TiPtSn(100) (F-43m)/BaTiO3(11-20) (R3m) stack
functional: ML-r2SCAN+rVV10
remark: this method failed a lab check
work of interfacial separation: 1.47 J m⁻²

Co2Si(001) (Pnma)/CaF2(111) (Fm-3m) stack, lattice match 2
functional: ML-r2SCAN+rVV10
remark: this method failed a lab check
work of interfacial separation: 0.51 J m⁻²

NaO(10-10) (P-62m)/Ca4P2O(001) (I4/mmm) stack
functional: ML-r2SCAN+rVV10
remark: this method failed a lab check
work of interfacial separation: 1.34 J m⁻²

Nb4N5(100) (I4/m)/MgPd(110) (Pm-3m) stack
functional: ML-r2SCAN+rVV10
remark: this method failed a lab check
work of interfacial separation: 1.95 J m⁻²